Machine-learning estimates, not calculations

The Mo–N complex (Mo_Ga–N_O) in monoclinic Ga2O3 was studied in surrogate HSE06 (remark: shallow levels aren't counted), where its (+2/+4) thermodynamic transition level below the conduction band edge equals 3.68 eV.